Surrogate-model predictions for known or invented materials (not calculations).

Q: What does ML-r2SCAN+rVV10 with HSE06 band edges give for the CuAu(101)–lanthanum oxybromide (001) interface?
A: The electron barrier is 1.8 eV.

Task: estimate the ML-r2SCAN+rVV10 with HSE06 band edges result for the titanium(0001)–aluminum fluoride (11−20) interface.
Answer: electron barrier 3.1 eV